# Neural-network predictions for materials that may not exist

formula	theory	remark	ε$_s$
a-La$_{29.9}$Al$_{9.8}$Sr$_7$O$_{26.6}$N$_{26.6}$	ML-r²SCAN	a learned potential made the glass	24.5
amorphous Bi50Ge50 oxide	ML-r²SCAN	a learned potential made the glass	16.7
amorphous Hf94Te6 oxide	ML-r²SCAN	a learned potential made the glass	19.1
a-Y$_{26}$Sc$_{8.7}$Zr$_{3.7}$Hf$_{2.9}$O$_{45.8}$N$_{12.9}$	ML-r²SCAN	a learned potential made the glass	21.1
amorphous titanium lead tungsten oxide (Ti$_{0.34}$Pb$_{0.34}$W$_{0.32}$O$_{1.98}$)	ML-r²SCAN	a learned potential made the glass	20.6
a-Si$_{32.9}$Mg$_{7.7}$O$_{31.5}$N$_{27.9}$	ML-r²SCAN	a learned potential made the glass	7.40
amorphous Hf42Nb31Sr27 oxide	ML-r²SCAN	a learned potential made the glass	17.2
amorphous Mg53In29La18 oxide	ML-r²SCAN	a learned potential made the glass	15.3